# Machine-learning estimates for known or invented materials (not calculations)

the Nb6C5/Ge (001) metal-semiconductor junction was studied in ML-r2SCAN with HSE06 band edges (remark: this method failed a lab check), where its electron Schottky barrier equals 0.52 eV. Within ML-r2SCAN+U, the rhombohedral Mg1 Ni2 O3(01-12) surface (R3m, No. 160) is found to have an IP of 5.07 eV. rhombohedral Br1 O10 Rb3 Y6 (R3m, No. 160) was studied in ML-DFT (r2SCAN), where its bulk modulus B equals 84 GPa. tetragonal Ag4 Ca2 Ge3 Sn1 (P-4m2, No. 115) was studied in ML-hybrid DFT (HSE06), where its predicted band gap equals 0.00 eV. orthorhombic Ba3 F4 P2 (C222, No. 21) was studied in ML-r2SCAN+U, with HSE06's ε∞, where its low-frequency dielectric constant equals 12.2. Within ML-DFT (PBEsol), orthorhombic In1 N1 Ti3 (Cmmm, No. 65) is found to have a predicted band gap of 0.00 eV. Within ML-r2SCAN+rVV10, monoclinic Br6 Ca1 Ge2 (C2/m, No. 12) is found to have an average electron effective mass of 0.53 m0. orthorhombic Ga1 Ir4 Sc3 (Pmmm, No. 47) was studied in ML-DFT (r2SCAN), where its ΔEf equals -0.99 eV atom⁻¹. Within ML-r2SCAN+rVV10, amorphous Ba56Y35Sr9 oxynitride with 20% N (remark: a learned potential made the glass) is found to have a formation energy of -2.71 eV atom⁻¹. Cerium in an interstitial position in orthorhombic B3 O6 Y1 (Pca21, No. 29) was studied in an ML model of the study of a defect (r2SCAN, against HSE06's band edges) (remark: further charges may be stable), where its energy of formation of the defect with the Fermi energy at the gap centre, in the growth limit that favours it equals 6.03 eV. orthorhombic Ag6 Mg5 Zn1 (Immm, No. 71) was studied in ML-DFT (r2SCAN), where its predicted band gap equals 0.00 eV. the wolframite-structured InTaO4 (010)/Pt (001) interface was studied in ML-r2SCAN+rVV10 (remark: this method failed a lab check), where its work of interfacial separation per unit area equals 1.42 J/m².